Machine-learning estimates, not calculations

{"compound": "Si3Ge(112) [diamond structure (110)] with a RuO2(100) overlayer", "method": "ML-r2SCAN+rVV10", "remark": "this method failed a lab check: work of separation", "W_sep [J/m²]": 3.12}
{"compound": "PbS(110) with a Ni2Si(001) overlayer", "method": "ML-r2SCAN+rVV10", "remark": "this method failed a lab check: work of separation", "W_sep [J/m²]": 1.55}
{"compound": "BaHI(001) with a hexagonal NbN(10-10) overlayer", "method": "ML-r2SCAN+rVV10", "remark": "this method failed a lab check: work of separation", "W_sep [J/m²]": 0.29}
{"compound": "MnPt(110) with a LaGa2(10-12) overlayer", "method": "ML-r2SCAN+rVV10", "W_sep [J/m²]": 2.78}
{"compound": "NbIr(101) with an Al(110) overlayer", "method": "ML-r2SCAN+rVV10", "W_sep [J/m²]": 3.42}
{"compound": "YF3(010) with a LaPt2(110) overlayer", "method": "ML-r2SCAN+rVV10", "remark": "this method failed a lab check: work of separation", "W_sep [J/m²]": 0.94}
{"compound": "W(110) on top of WO3(001)", "method": "ML-r2SCAN+rVV10", "remark": "this method failed a lab check: a work of adhesion's change between two substrates", "W_sep [J/m²]": 1.65}
{"compound": "P-3m1 Hf2N2S(0001) on Fdd2 PtF4(010)", "method": "ML-r2SCAN+rVV10", "W_sep [J/m²]": 1.33}
{"compound": "AuSn(10-10) with a SrPd5(10-10) overlayer", "method": "ML-r2SCAN+rVV10", "W_sep [J/m²]": 3.25}
{"compound": "Y2C(10-14) with an YB4(001) overlayer", "method": "ML-r2SCAN+rVV10", "W_sep [J/m²]": 4.53}
{"compound": "ZnSe(100) with a NaBr(100) overlayer", "method": "ML-r2SCAN+rVV10", "W_sep [J/m²]": 0.44}
{"compound": "ZnGeN2(100) with a Ta2N(10-10) overlayer", "method": "ML-r2SCAN+rVV10", "remark": "this method failed a lab check: work of separation", "W_sep [J/m²]": 3.36}
{"compound": "Pm-3m YB6(110) on P42/mnm RuIn3(101)", "method": "ML-r2SCAN+rVV10", "remark": "this method failed a lab check: work of separation", "W_sep [J/m²]": 2.2}
{"compound": "CaSO4(010) with a TmAu(100) overlayer", "method": "ML-r2SCAN+rVV10", "remark": "this method failed a lab check: work of separation", "W_sep [J/m²]": 0.92}
{"compound": "Bi2SiO5(100) with a Ru2Si(001) overlayer", "method": "ML-r2SCAN+rVV10", "remark": "this method failed a lab check: work of separation", "W_sep [J/m²]": 2.23}
{"compound": "RbSmO2(0001) with a CoGe(110) overlayer", "method": "ML-r2SCAN+rVV10", "remark": "this method failed a lab check: work of separation", "W_sep [J/m²]": 0.51}